Properties predicted by machine learning for possibly hypothetical materials (not calculations):

ML-r²SCAN+U predicts that monoclinic TeIrRhO$_{6}$ (C2) (at T = 300 K) has a k$_{L}$ (no isotope scattering) of 18.0 W/(m·K).

ML-r²SCAN+U predicts that MnIn2O4 (C2/c) (at 300 K) has a k$_{L}$ (no isotope scattering) of 10.2 W/(m·K).

ML-DFT (r2SCAN) gives orthorhombic MnThO$_{3}$ (Cmcm) (at T = 300 K) a k$_{L}$ (no isotope scattering) of 4.0 W/(m·K).

ML-DFT (r2SCAN) gives monoclinic Hg$_{4}$InGa$_{7}$O$_{16}$ (C2/m) (at T = 300 K) a k$_{L}$ (no isotope scattering) of 3.9 W/(m·K).

ML-r²SCAN+rVV10 gives rhombohedral CaDy$_{2}$O$_{4}$ (R-3) a direction-averaged phonon thermal conductivity of the isotopically pure crystal at 300 K from the Boltzmann transport equation with r2SCAN of 7.0 W/(m·K).

ML-DFT (r2SCAN) gives orthorhombic Ba$_{3}$Ga$_{2}$N$_{4}$ (Pnna) a direction-averaged phonon thermal conductivity of the isotopically pure crystal at 300 K from the Boltzmann transport equation with r2SCAN of 1.89 W/(m·K).

ML-r²SCAN+rVV10 predicts that monoclinic CsSr$_{6}$Si$_{7}$Ge$_{4}$P$_{23}$ (Pc) (temperature: 300) has a direction-averaged phonon thermal conductivity of the isotopically pure crystal at 300 K from the Boltzmann transport equation with r2SCAN of 1.45 W/(m·K).

ML-r²SCAN+rVV10 predicts that orthorhombic Ga$_{5}$As$_{3}$Te$_{3}$ (Pmm2) (at T = 300 K) has a k$_{L}$ (no isotope scattering) of 7.0 W/(m·K).

ML-DFT (r2SCAN) predicts that triclinic Lu$_{17}$TiAl$_{6}$PdO$_{38}$ (P1) (at T = 300 K) has a k$_{L}$ (no isotope scattering) of 6.1 W/(m·K).

ML-DFT (r2SCAN) gives orthorhombic Ba$_{3}$Sr$_{4}$ZnTeO$_{11}$ (Immm) (at T = 300 K) a k$_{L}$ (no isotope scattering) of 1.48 W/(m·K).

ML-DFT (r2SCAN) predicts that Ba3SnAsP3 (P-3m1) (at 300 K) has a k$_{L}$ (no isotope scattering) of 2.08 W/(m·K).

ML-r²SCAN+rVV10 gives triclinic Ca$_{2}$Ce$_{2}$UIn$_{4}$Se$_{13}$ (P-1) (at T = 300 K) a k$_{L}$ (no isotope scattering) of 0.92 W/(m·K).

ML-DFT (r2SCAN) gives ZnSiO3 (R-3) a direction-averaged phonon thermal conductivity of the isotopically pure crystal at 300 K from the Boltzmann transport equation with r2SCAN of 12.4 W/(m·K).

ML-r²SCAN+rVV10 gives monoclinic ZrSeO$_{2}$ (P2$_{1}$/m) (at T = 300 K) a k$_{L}$ (no isotope scattering) of 10.8 W/(m·K).

ML-DFT (r2SCAN) gives MgHfN2 (I-42d) (temperature: 300) a direction-averaged phonon thermal conductivity of the isotopically pure crystal at 300 K from the Boltzmann transport equation with r2SCAN of 47 W/(m·K).

ML-DFT (r2SCAN) predicts that trigonal SrLa$_{8}$MgSi$_{6}$O$_{26}$ (P3) (temperature: 300) has a direction-averaged phonon thermal conductivity of the isotopically pure crystal at 300 K from the Boltzmann transport equation with r2SCAN of 1.67 W/(m·K).